cubic Ni6AlGe8 [Pm-3m, No. 221] | ML-r²SCAN | G 35.1 GPa
V4Si5As3 [Pmma] | ML-r²SCAN | ΔEf -0.41 eV atom⁻¹
InAlSb (In content 87.5%)/In0.125Al0.1875Ga0.6875Sb heterojunction (substrate: In0.875Al0.125Sb(001)) | ML-HSE06+SOC (remark: this method failed a lab check) | valence band offset ΔEv (positive if lower in In0.125Al0.1875Ga0.6875Sb) -0.18 eV
cubic CuBi3O6 [Ia-3, No. 206] | ML-r²SCAN | G 30.6 GPa
HfOs deposited on a-HfSiO4 | ML-r²SCAN (remark: a learned potential made the glass; this method failed a lab check) | effective metal work function 4.05 eV
orthorhombic carbon dioxide (CO2) [Cmce, No. 64], migration of the O vacancy, ion charge: -2, path: the easiest | ML-HSE06 on a learned potential's paths | activation energy for migration 0.51 eV
non-crystalline La–Ga–Sn–O (20.7 at.% La, 8.8 at.% Ga, 8.8 at.% Sn and 61.8 at.% O) | ML-r²SCAN+rVV10 (remark: a learned potential made the glass) | E 90 GPa
monoclinic C2H4F2O6Cs2S2 [C2/c, No. 15] | ML-r²SCAN+rVV10 | electron effective mass 0.59 m_e
cubic KH(100) deposited on monoclinic Ga2O3(100), coincidence cell 2 | ML-r²SCAN+rVV10 (remark: this method failed a lab check) | W_sep 0.72 J/m2
orthorhombic zinc orthostannate (Zn2SnO4) [Cmmm, No. 65], point defect Ca_{Zn} | ML-r²SCAN with HSE06 band edges (remark: further charges may be stable) | (+/0) thermodynamic transition level above the valence band edge 0.55 eV
(101)-oriented orthorhombic VMoN surface [P21212, No. 18] | ML-r²SCAN | WF 3.78 eV
AlGaP (Al content 68.75%)/AlAsSb (Sb content 62.5%) heterojunction (substrate: InP(001)) | ML-HSE06+SOC (remark: this method failed a lab check) | valence band offset ΔEv (positive if lower in AlAs0.375Sb0.625) -0.58 eV
YAlBr6 [P-1] | ML-HSE | predicted band gap Eg 4.57 eV
monoclinic LiAl2F7 [C2/c, No. 15] | ML-r²SCAN | static dielectric constant κ 5.77
(10-12)-oriented trigonal ScHf2N3 surface [P-3m1, No. 164] | an ML model of the study of adsorption in HSE06+D4 (starting from r²SCAN+rVV10's structures) | HSE06-D4 Ead of H -0.62 eV
Pt3Sn(111) on Pb-ended PbTiO3(100) (tetragonal perovskite structure) | ML-r²SCAN+rVV10 with HSE06 band edges | Schottky barrier to the conduction band 1.79 eV